Estimated by a model fitted to DFT

Re(0001)/NiGe(111) (MnP structure) was studied in ML-r2SCAN+rVV10 (remark: this method has passed no lab check, and failed one on pairs that react), where its W_sep equals 3.93 J m⁻².
Within ML-r2SCAN+rVV10, LaSb(100)/NiSi₃P₄(100) (remark: this method failed a lab check: work of separation) is found to have a W_sep of 0.99 J m⁻².
Within ML-r2SCAN+rVV10, δ-NbN(100)/AuSn₄(010) is found to have a W_sep of 1.04 J m⁻².
MoP₂(010)/RbCl(100) was studied in ML-r2SCAN+rVV10 (remark: this method failed a lab check: work of separation), where its W_sep equals 0.25 J m⁻².
I4/mcm Mo5Ge3(110) on Pnma GeSe(100) was studied in ML-r2SCAN+rVV10 (remark: this method failed a lab check: work of separation), where its W_sep equals 1.95 J m⁻².
Within ML-r2SCAN+rVV10, TaNi₂(001)/Pd(111) is found to have a W_sep of 4.41 J m⁻².
Within ML-r2SCAN+rVV10, MgAu(110)/PdGe(101) is found to have a W_sep of 2.05 J m⁻².
AlAs(111)A/ZnSe(111)B was studied in ML-r2SCAN+rVV10, where its W_sep equals 1.97 J m⁻².
Within ML-r2SCAN+rVV10, I4/mcm Mo2B(001) on Fm-3m KCl(100) (remark: this method failed a lab check: work of separation) is found to have a W_sep of 0.46 J m⁻².
CsAu(110)/Xe(110) was studied in ML-r2SCAN+rVV10, where its W_sep equals 0.2 J m⁻².
Within ML-r2SCAN+rVV10, TiAl(110)/NaInSe₂(10-14) (remark: this method failed a lab check: work of separation) is found to have a W_sep of 1.55 J m⁻².
CuAu(101)/NaCl(001) (rock salt structure) was studied in ML-r2SCAN+rVV10 (remark: this method failed a lab check: a work of adhesion's change between two substrates), where its W_sep equals 0.44 J m⁻².
CuAu(110)/TaN(10-11) [P-6m2] was studied in ML-r2SCAN+rVV10, where its W_sep equals 3.76 J m⁻².
Within ML-r2SCAN+rVV10, NdMg₂(111)/V₂AlC(0001) is found to have a W_sep of 3.04 J m⁻².
Within ML-r2SCAN+rVV10, I4/m Zr5Te4(110) on P21/c NdSe2(100) (remark: this method failed a lab check: work of separation) is found to have a W_sep of 0.72 J m⁻².
CuZn(110) on MoO2(010) (tugarinovite structure) was studied in ML-r2SCAN+rVV10 (remark: this method has passed no lab check, and failed one on pairs that react), where its W_sep equals 0.9 J m⁻².